Estimates, from a fitted model

# ML-estimated forbidden gap [eV]; ML-estimated volume per atom [Å³]
BaAg₂O₂ (I4₁/amd) = 2.90, 18.47
BeCdSi2P4 = 2.22, 18.71
NiCd₂O₃ = 2.21, 11.52
Rb₀.₁₈Cs₂.₈₂Sb = 1.37, 47.7
La₁.₅Ti₀.₅O₂.₂₈N₀.₆₆ = 2.17, 14.69
Rb₂SeS₃ (Pnma) = 2.27, 31.5
Al₂Ga₄HgS₁₀ = 3.15, 21.8
K₂Ga₂SnS₆ = 2.63, 25.9
Zn₁.₀₁₄Co₀.₇₅H₂.₅₂₉F = 3.42, 8.88
Gd0.98Y0.02BSb2O8 = 3.49, 12.40
Ho4MgSb2Se10 = 1.14, 24.5
W₀.₉P₀.₁S₂ = 2.09, 18.33
Mg0.2Mn0.8SiO2 (Pna21) = 3.22, 12.90
Cs₀.₉Rb₀.₁PSe₄ = 2.22, 32.4
Cs₂Gd₄Cu₄S₉ = 2.00, 22.8
SbBr0.15Cl2.85 = 3.78, 29.4
Ba₀.₁Rb₀.₉GdSe₂ (R3̄m) = 3.01, 31.1
S₀.₄Se₀.₆ = 2.08, 26.7
Y₄In₆Hg₃Se₁₈ = 1.63, 27.2
SrGeAs₂ = 0.99, 26.0
Ca2Sb0.15Bi0.85 = 0.43, 32.0
TlSnInS₄ (Pnnm) = 1.98, 26.3
BiCl₆Na₂Rb = 3.35, 28.5
GdGa₂.₉₄In₀.₀₆S₆ = 2.78, 21.6